β-Sc1.25In0.5Ga0.25O3/β-Al0.5In0.25Ga1.25O3 interface, coherently strained to (001)-oriented β-Ga2O3 / an ML model of a dielectric-dependent hybrid+SOC (remark: this method failed a lab check) / ΔE_v (β-Sc1.25In0.5Ga0.25O3 relative to β-Al0.5In0.25Ga1.25O3) -0.03 eV
orthorhombic Mo3PtLa4 [#25] / ML-r²SCAN / predicted electronic band gap 0.00 eV
rhombohedral PbAg3Cu9O7 [#166] / ML-r²SCAN / modulus of elasticity in shear 9.2 GPa
amorphous In14.3Ge13.1Zn12.4O60.2 / ML-r2SCAN+rVV10 (remark: a learned potential made the glass) / formation energy -1.72 eV/atom
tetragonal Ir15AuSi8 [#128] / ML-GGA-PBEsol / B_0 284 GPa
monoclinic PB2O3F3 [#5] / ML-r2SCAN+rVV10 / predicted electronic band gap 6.85 eV
NbAl3 contact to diamond (110) / ML-r2SCAN with HSE06 band edges (remark: this method failed a lab check) / Schottky barrier height for electrons 4.40 eV
LiPSe2 [R-3m], (10-11) surface / ML-r2SCAN+rVV10 / surface energy γ 0.33 J m⁻²
crystalline Sr3AuC4 on an a-HfO2 substrate, interfacial oxygen 7 nm⁻² / ML-r²SCAN (remark: a learned potential made the glass) / W_sep (unrelaxed) 2.85 J m⁻²
Pb (111) on brookite-structured TiO2 (110) / ML-r2SCAN+rVV10 (remark: this method failed a lab check) / work of separation 0.51 J m⁻²
PbTiO3/K0.5Na0.5Ta0.25Nb0.75O3 on PbSn0.5Ti0.5O3(001) / an ML model of a dielectric-dependent hybrid+SOC (remark: this method failed a lab check) / ΔE_c (K0.5Na0.5Ta0.25Nb0.75O3 relative to PbTiO3) -0.32 eV
SrFe2Si2 [I4/mmm], (110) surface / ML-r²SCAN / work function φ 3.42 eV
Rb2AgI [P4/mmm] / ML-r2SCAN+rVV10 / hole effective mass m_h* 0.67 m₀
tetragonal Au3Co2Hf3 [#123] / ML-r²SCAN / modulus of elasticity in shear 54 GPa
Zr9Ga2Cu15Si7Au [Pnma] / ML-r²SCAN / modulus of elasticity in shear 85 GPa
Ba0.5Pb0.5Hf0.5Ti0.5O3/BaTiO3 interface, coherently strained to (001)-oriented NdScO3 / an ML model of a dielectric-dependent hybrid+SOC (remark: this method failed a lab check) / ΔE_c (BaTiO3 relative to Ba0.5Pb0.5Hf0.5Ti0.5O3) -0.74 eV
rhombohedral mercuric iodide (HgI2) [#166], (0001)-oriented surface / ML-RPBE / E_ads(O) from RPBE 2.75 eV
monoclinic Mn9Pm7O28 [#8] / ML-r2SCAN+U / B_0 195 GPa
monoclinic Ga14YLaS24 [#6], (101)-oriented surface / ML-r2SCAN+rVV10 / ionization energy 6.04 eV
amorphous arsenic-tellurium (9 at.% As and 91 at.% Te) / ML-r2SCAN+rVV10 (remark: a learned potential made the glass) / gravimetric density 5.68 g cm⁻³
TeO2 (100) on BiGaO3 (001) / ML-r2SCAN+rVV10 with HSE06 band edges / ΔE_v (TeO2 relative to BiGaO3) -0.09 eV
Sr2CaTeO6 [R-3m], (01-12) surface / ML-r²SCAN / ionization energy 4.62 eV
CaI2 (0001) on CaF2 (110) / ML-r2SCAN+rVV10 with HSE06 band edges / ΔE_v (CaI2 relative to CaF2) 2.13 eV
GaN [P63mc], N on Ga's site / ML-r2SCAN with HSE06 band edges (remark: further charges may be stable) / (0/−) defect level above the top of the valence band 2.27 eV
Zn2(OH)3Cl [P21/m] / ML-HSE / high-frequency dielectric constant ε_∞ 2.83
amorphous aluminum-indium-antimony (59 at.% Al, 7 at.% In and 34 at.% Sb) / ML-r2SCAN with HSE06's shift (remark: a learned potential made the glass; this method failed a lab check) / predicted Tauc band gap 1.28 eV
Sb in Ni at 450 K / ML-r²SCAN / Gibbs free energy of grain boundary segregation -0.76 eV
tetragonal Ru2HfSi2 [#139], (101)-oriented surface / an ML model of the study of adsorption in HSE06 (starting from r2SCAN's structures) / HSE06 adsorption energy of H -0.83 eV
Li3TaO4 [C2/c], V on Ta's site, in the growth that favours it most / ML-r2SCAN with HSE06 band edges (remark: further charges may be stable) / energy of defect formation with the Fermi level at the gap centre 0.57 eV
Fm-3m Al(110) on R-3m LiRhO2(10-14) / ML-r2SCAN+rVV10 (remark: this method failed a lab check) / work of separation 2.84 J m⁻²
P42/mnm SnO2(100) on Pnma P2O5(100) / ML-r2SCAN+rVV10 with HSE06 band edges / ΔE_v (SnO2 relative to P2O5) 1.80 eV
K3Rh3NpS8 [R-3m] / ML-r²SCAN / directionally averaged lattice thermal conductivity κ_l at room temperature for a monoisotopic composition (Peierls–Boltzmann equation, r2SCAN) 4.2 W/(m K)